# Properties predicted by machine learning for materials that may not exist

When Zr5Te3 (P63/mcm) is calculated with ML-r2SCAN, the bulk modulus is 101 GPa. When single-layer arsenene in contact with VTe2 is calculated with ML-r2SCAN+rVV10 with HSE06 band edges (remark: this method failed a lab check), the electron barrier is 1.19 eV. When ScTi8B18 (P6/mmm) is calculated with ML-r2SCAN, the shear modulus is 249 GPa. We ran an ML model of a dielectric-dependent hybrid + spin-orbit coupling on β-Al0.75In0.5Ga0.75O3/β-Al0.25Ga1.75O3, (−201) orientation, at the in-plane lattice constant of β-Al0.5In0.25Ga1.25O3 (remark: this method failed a lab check) and found that its hole barrier from the first layer into the second is 0.28 eV. We ran ML-r2SCAN+rVV10 on a-Te45Sb28S27 (remark: a learned potential made the glass) and found that its density is 5.16 g/cm³. When Pmmn TaNi3(100) on R-3c LaAlO3(01-12) is calculated with ML-r2SCAN+rVV10 with HSE06 band edges (remark: this method failed a lab check), the electron barrier is 2.30 eV. When AgNb0.5Sb0.5O3/K0.5Ag0.5TaO3 on LaGaO3(001) is calculated with an ML model of a dielectric-dependent hybrid + spin-orbit coupling (remark: this method failed a lab check), the hole barrier from the first layer into the second is 0.20 eV. When the amorphous La0.6Zn0.4O1.3/AlGaAs2 insulator-semiconductor interface is calculated with ML-r2SCAN with hybrid band edges (remark: a learned potential made the glass; this method failed a lab check), the electron barrier is 0.60 eV. When Ba3Sr3Sc4P8 (Pnnm) is calculated with ML-r2SCAN+rVV10, the estimated band gap is 0.98 eV. When hydrogen on the oxygen site in InGaO3 (R-3) is calculated with ML-r2SCAN with HSE06 band edges (remark: further charges may be stable), the transition level above valence band (0/-1) is 3.64 eV. When Zn2GaSbN4 (R32) is calculated with ML-r2SCAN+rVV10 and HSE06, the electronic permittivity is 5.83. We ran ML-r2SCAN on the (001) surface of ScPt5Ge (P4/mmm) and found that its work function is 5.09 eV.